Estimates, from a fitted model

# ML-estimated elastic constant C33 [GPa]; ML-estimated point of fusion [K]; ML-estimated Debye temperature [kelvins]; ML-estimated thermal conductivity k [W/mK]
Co₂HoB₂Sb = 268 1728 410 17.1
Mg0.96H2Mn0.04O2 = 49.3 995 570 12.9
B₁.₇₃La₀.₂₇O₃ = 175 1311 630 5.4
NiCdCsBr₅ = 27.8 819 120 0.62
rhombohedral SrZrTl₂O₆ [R-3] = 201 1771 360 2.08
B0.85Se0.15 = 326 2321 940 47.2
MoTe1.94Se0.06 = 53 1432 210 13.7
V₀.₂Cr₁.₈O₃ = 342 2287 660 9.2